Surrogate-model predictions

Within ML-r²SCAN+rVV10, a P4/mmm PdHg(101)/Cmcm Ta3N5(001) junction (remark: this method failed a lab check: work of separation) is found to have a work of separation of 1.26 J/m2.
a P42/mnm RuO2(101)/Ibam SiSe2(110) junction was studied in ML-r²SCAN+rVV10 (remark: this method failed a lab check: work of separation), where its work of separation equals 0.26 J/m2.
Within ML-r²SCAN+rVV10, a R-3m RbLaO2(10-14)/P4/nmm BiOF(001) junction is found to have a work of separation of 0.75 J/m2.
Within ML-r²SCAN+rVV10, a P63/mmc Ru(0001)/P212121 BeO2H2(101) junction (remark: this method failed a lab check: work of separation) is found to have a work of separation of 0.64 J/m2.
Within ML-r²SCAN+rVV10, a P63/mmc PtSn(10-10)/P3121 Se(10-10) junction (remark: this method failed a lab check: work of separation) is found to have a work of separation of 0.67 J/m2.
I41/amd Sn(100) on Pm-3m PrHg(110) was studied in ML-r²SCAN+rVV10, where its work of separation equals 1.62 J/m2.
Within ML-r²SCAN+rVV10, Pm-3n W(110) on R-3m LiPb(10-11) is found to have a work of separation of 2.45 J/m2.
Within ML-r²SCAN+rVV10, a Pm-3m Cu3Au(100)/P213 ZrOS(100) junction (remark: this method failed a lab check: work of separation) is found to have a work of separation of 1.85 J/m2.
Within ML-r²SCAN+rVV10, a La(111)/SiO2(0001) (quartz structure) stack (remark: this method failed a lab check: a work of adhesion's change between two substrates) is found to have a work of separation of 0.39 J/m2.
P4/mbm V3B2(100) on P4/mbm Ta3B2(100) was studied in ML-r²SCAN+rVV10, where its work of separation equals 4.98 J/m2.
a R-3m PdCoO2(0001)/I4/mcm Nb5Ge3(110) junction was studied in ML-r²SCAN+rVV10, where its work of separation equals 5.5 J/m2.
Within ML-r²SCAN+rVV10, a Pmmn Cu3Al(021)/Pnma BaCu2Se2(100) junction (remark: this method failed a lab check: work of separation) is found to have a work of separation of 1.99 J/m2.
Within ML-r²SCAN+rVV10, Pm-3m Ba3SnO(100) on P-4m2 AlGaAs2(112) [zincblende (110)] (remark: this method failed a lab check: work of separation) is found to have a work of separation of 1.26 J/m2.
Within ML-r²SCAN+rVV10, a Pm-3m CuAu3(111)/P63/mmc Hf2S(0001) junction is found to have a work of separation of 4.11 J/m2.
Within ML-r²SCAN+rVV10, a P-3m1 CaZn2As2(10-11)/Ima2 Ca2Al2O5(110) junction is found to have a work of separation of 1.08 J/m2.
Within ML-r²SCAN+rVV10, a CuZn(110)/HfC(110) (rock salt type) stack (remark: this method has passed no lab check, and failed one on pairs that react) is found to have a work of separation of 3.47 J/m2.
a Pm-3m TmMg(100)/Pm-3m NdCd(110) junction was studied in ML-r²SCAN+rVV10, where its work of separation equals 2.03 J/m2.
a Fm-3m Ag(100)/R-3c CaCO3(10-14) junction was studied in ML-r²SCAN+rVV10 (remark: this method failed a lab check: work of separation), where its work of separation equals 0.52 J/m2.
Within ML-r²SCAN+rVV10, an I4/mmm TiAl3(101)/P63/m Nb3Se4(10-10) junction is found to have a work of separation of 1.86 J/m2.
Within ML-r²SCAN+rVV10, an I4/m Zr5Te4(110)/Cmcm ScSi(001) junction is found to have a work of separation of 1.32 J/m2.
Within ML-r²SCAN+rVV10, a R-3m NaHoS2(10-14)/Pnma CaTiO3(010) junction is found to have a work of separation of 1.57 J/m2.
a Fm-3m TiC(100)/F-43m ErNiSb(110) junction was studied in ML-r²SCAN+rVV10 (remark: this method failed a lab check: work of separation), where its work of separation equals 1.99 J/m2.
Within ML-r²SCAN+rVV10, a Fm-3m ScB12(110)/Pm-3m ThRh3(111) junction is found to have a work of separation of 4.19 J/m2.
Within ML-r²SCAN+rVV10, a Pa-3 MgSe2(100)/Pnma MgB4(101) junction is found to have a work of separation of 1.88 J/m2.